Machine-learning estimates, not calculations

tetragonal Ta3B2(100)/tetragonal CuInS2(101) stack | ML-r²SCAN+rVV10 (remark: this method failed a lab check: work of separation) | work of separation 2.77 J/m²